Surrogate-model predictions

Formula, Symmetry, System, Functional, Remark, Result
silicon, -, Zn at a site normally held by Si directly beside the In_Si substitutional defect, surrogate HSE06, -, energy released by the reaction In_Si(-1) + Zn_Si(0) → In_Si–Zn_Si(-1) 1.09 eV
quartz (O₂Si), "P3₂21, trigonal", complex of an oxygen interstitial and the vanadium interstitial, ML-estimated HSE06, -, "E_bind for n-type limit, EF = Ec (energy cost of separating the pair) 0.2 eV"
wurtzite GaN, -, Be atom at an interstitial site beside Mo substituting for Ga, estimated HSE06, -, binding energy (Fermi level at mid-gap) -0.38 eV
hafnon (HfSiO4), -, Ga on Hf's site next to a vacancy of O, surrogate HSE06, shallow levels aren't counted, thermodynamic +1/-1 level above the valence band 3.65 eV
monoclinic HfO2, -, mobile interstitial Fe in the +2 charge state, ML-estimated r2SCAN, -, migration enthalpy 3.51 eV
zinc-blende InP, -, C_P-Li_In pair, ML-estimated HSE06, -, Fermi-level-dependent binding energy at the valence band's top 0.95 eV
β-Si3N4, P63/m, one Ag atom in place of a host Si atom directly beside Sb at a site normally held by Si, ML-predicted HSE06, -, binding energy of the -1 complex 1.3 eV
zinc-blende BAs, -, interstitially diffusing La carrying total charge +3, surrogate r2SCAN, -, rate-limiting migration barrier 2.37 eV
bixbyite Sc2O3, -, Fe in interstitial configuration in charge state +3, ML-estimated HSE06, -, kinetic barrier to long-range diffusion 1.57 eV
4H-SiC, -, C_Si-Te_C pair, ML-HSE06, shallow levels aren't counted, depth of the +1/0 level below the CBM 0.98 eV
2H-WS2, -, Y-on-W substitution adjacent to one Ba atom in place of a host W atom, ML-predicted HSE06, shallow levels aren't counted, 0/-1 level relative to the VBM 0.48 eV
wurtzite AlN, -, empty Al lattice site in the first coordination shell of one Li atom in place of a host Al atom, estimated HSE06, -, "energy lowering upon pairing, Li_Al(0) + v_Al(+1) → Li_Al–v_Al(+1) 1.34 eV"
rock-salt MgO, -, "complex of an extra, interstitial iron atom and a nitrogen interstitial", estimated HSE06, shallow levels aren't counted, transition level above valence band (+2/+1) 2.29 eV
C, Fd-3m, "nearest-neighbor pair of an extra, interstitial N atom and a Sn_C substitution", estimated HSE06, -, binding energy (Fermi level at the valence band's top) 1.13 eV
ZnTe, F-43m, substitutional Zr on the Zn site and Al at a site normally held by Zn on neighbouring sites, ML-HSE06, shallow levels aren't counted, transition level above valence band (+3/+1) 0.96 eV
rhombohedral LaAlO3, R-3c, nearest-neighbor pair of magnesium substituting for lanthanum and a Fe_La substitution, ML-predicted HSE06, shallow levels aren't counted, transition level above valence band (-2/-3) 5.01 eV